Estimated by a model fitted to DFT

At the ML-HSE06 level, one P atom in place of a host Se atom next to an extra Cu atom between lattice sites in 2H-WSe2 shows a binding energy when E_F lies at the conduction band's bottom of 0.58 eV.

According to ML-HSE06, Sr in place of one Hf atom beside a Lu_Hf substitution in polar orthorhombic HfO2 (space group Pca21) (remark: shallow levels aren't counted) has a -1/-3 level relative to the VBM of 1.45 eV.

At the ML-predicted HSE06 level, Lu on Ga's site next to interstitial N in wurtzite GaN shows a binding energy (positive if they attract) (Lu_Ga(0) + N_i(+2) → Lu_Ga–N_i(+2)) of 0.2 eV.

According to estimated HSE06, Sn on Al's site next to interstitial F in alpha-Al2O3 (space group R-3c) (remark: shallow levels aren't counted) has a position of the +1/0 level above the VBM of 1.25 eV.

According to surrogate r2SCAN, Cl in interstitial configuration, q = +3 in LaAlO3 (rhombohedral) has a migration barrier of 2.17 eV.

According to estimated r2SCAN, Sc_Be–V_Be pair with charge -1 in wurtzite BeO has a migration barrier of 2.29 eV.

At the surrogate HSE06 level, the C_O-Na_Ga pair in β-Ga2O3 (remark: shallow levels aren't counted) shows a E_C − ε(-1/-2) of 0.36 eV.

According to estimated HSE06, the 1NN complex of Br on the Ge sublattice with the Pt_Ge substitutional defect in SiGe, ordered as zinc blende (the real alloy is random) (remark: shallow levels aren't counted) has a +1/0 ionization level above the VBM of 0.72 eV.

According to surrogate r2SCAN, interstitially diffusing Si [+2] in BAs (zinc-blende) has a rate-limiting migration barrier of 1.56 eV.

At the ML-predicted HSE06 level, B on Al's site next to interstitial Be in wurtzite AlN shows a binding energy for all-neutral constituents of 1.2 eV.

According to ML-estimated HSE06, a single Hf atom replacing Zn as a nearest neighbour of substitutional Al on the Zn site in sphalerite ZnTe has a binding energy (positive if they attract) (Al_Zn(+1) + Hf_Zn(+2) → Al_Zn–Hf_Zn(+3)) of -0.52 eV.

At the surrogate HSE06 level, substitutional Ti on the C site and one Ga atom in place of a host C atom on neighbouring sites in cubic diamond (C) shows a binding energy at E_F = the valence band's top of 2.96 eV.

At the surrogate r2SCAN level, Sn_int, q = +1 in In0.5Ga0.5As, with In and Ga in alternate (001) planes (the real alloy is mostly random) shows a rate-limiting migration barrier of 0.78 eV.

At the ML-HSE06 level, Te on C's site next to interstitial Mn in 4H-SiC (remark: shallow levels aren't counted) shows an energy of the 0/-1 transition below the conduction band bottom of 0.02 eV.

According to ML-predicted HSE06, Ba at a Si site paired with interstitial Mn in diamond cubic Si (space group Fd-3m) has a complex binding energy for total charge +1 of 1.5 eV.

According to estimated HSE06, As on O's site next to P on Ge's site in quartz-type GeO2 has a binding energy, neutral complex from neutral partners of 3.6 eV.